# Predictions of a model fitted to DFT for known or invented materials (not simulated directly)

When the (10-11) surface of La2Zn12Al5 (R-3m) is calculated with an ML model of the study of adsorption in HSE06+D4 (starting from r2SCAN's structures), the N adsorption energy (HSE06+D4) is -0.61 eV.
We ran ML-r2SCAN on the (310) facet of Pt2IrNi3 (No. 5) and found that its oxygen adsorption energy calculated with the r²SCAN functional is 0.10 eV.
We ran ML-r2SCAN on the (123) surface of Ni6Cu5As (Immm) and found that its adsorption energy of OOH calculated with the r²SCAN functional is 3.27 eV.
We ran an ML model of the study of adsorption in HSE06 (starting from r2SCAN's structures) on the (0001) facet of Co7Y2B3 (No. 191) and found that its hybrid-DFT (HSE06) adsorption energy for *O is -1.31 eV.
We ran ML-RPBE on the (001) surface of SrSc2Pt3 (P4/mmm) and found that its E_ads(H) from RPBE is -0.27 eV.
When the (001) facet of GaC3N5 (No. 1) is calculated with ML-RPBE, the CO adsorption energy using the revised PBE functional of Hammer, Hansen and Nørskov is -0.11 eV.
We ran ML-r2SCAN on the (11-26) surface of Hf3O (R32) and found that its hydrogen adsorption energy calculated with the r²SCAN functional is -1.35 eV.
When the (10-110) facet of Hf5GeN4 (No. 166) is calculated with ML-r2SCAN, the hydrogen adsorption energy calculated with the r²SCAN functional is -0.57 eV.
We ran an ML model of the study of adsorption in HSE06+D4 (starting from r2SCAN+rVV10's structures) on the (10-12) facet of LaY2N3 (No. 164) and found that its energy of adsorption of CO from the D4-corrected HSE06 hybrid functional is -1.55 eV.
We ran an ML model of the study of adsorption in HSE06 (starting from r2SCAN+rVV10's structures) on the (110) surface of Na2Mg2AsP (P4mm) and found that its HSE06 adsorption energy of CO is -0.25 eV.
When the (10-10) facet of scandium(III) selenite (No. 176) is calculated with ML-RPBE, the E_ads(N) from RPBE is 2.65 eV.
When the (013) facet of In3Ca3As2S2 (No. 62) is calculated with ML-RPBE, the CO adsorption energy using the revised PBE functional of Hammer, Hansen and Nørskov is -0.35 eV.
We ran ML-RPBE on the (110) surface of Sc2CoIr5B2 (P4/mbm) and found that its E_ads(N) from RPBE is -0.81 eV.
We ran ML-RPBE on the (100) facet of MgNiLi2Sb2 (No. 33) and found that its OOH adsorption energy using the revised PBE functional of Hammer, Hansen and Nørskov is 2.62 eV.
When the (11-23) facet of ordered Mg1.5Zn0.5Ag (No. 187) is calculated with ML-RPBE, the OH adsorption energy using the revised PBE functional of Hammer, Hansen and Nørskov is -1.24 eV.
When the (110) facet of In2ZnGeP4 (No. 31) is calculated with ML-BEEF-vdW, on RPBE's structures, the adsorption energy ΔE_ads of CO calculated with the BEEF-vdW functional is -0.26 eV.